Machine-learning estimates, not calculations

Task: estimate the ML-HSE06 result for diffusion of the As$_{O}$-v$_{O}$ complex in garnet Y$_3$Al$_5$O$_{12}$ (space group Ia-3d) (q = +1).
Answer: migration barrier 2.2 eV